InAlP (In content 68.75%)/AlAs heterojunction on a (110) InP substrate
functional: ML-HSE06 with spin–orbit coupling
remark: this method failed a lab check
valence-band edge of In₀.₆₈₇₅Al₀.₃₁₂₅P above that of AlAs: -0.13 eV